Q: What does ML-r2SCAN+rVV10 give for SrV(HPS4)(PS4)·2H2O(001) surface (No. 4)?
A: The VBM depth below vacuum is 5.95 eV.

Task: estimate the ML-DFT-r2SCAN result for amorphous SiO2 with a crystalline MoVC2 overlayer (remark: a learned potential made the glass).
Answer: unrelaxed Wad 0.47 J/m^2

Task: estimate the ML-DFT-r2SCAN result for AgAlLa (No. 12).
Answer: estimated VBM–CBM gap 0.00 eV

Task: estimate the ML-r2SCAN+D4 result for K15Te8S15 (Pc).
Answer: formation energy from the elements -0.98 eV atom⁻¹